Estimates from a network trained on simulations for materials that may not exist (not first-principles results).

We ran ML-r2SCAN meta-GGA on Mg2LaGa6 [P6/mmm, #191] and found that its cohesive energy Ec is 3.05 eV per atom.
We ran ML-r2SCAN meta-GGA on Y2Ni2Pd [Immm, #71] and found that its shear-wave speed cs is 1.85 km s⁻¹.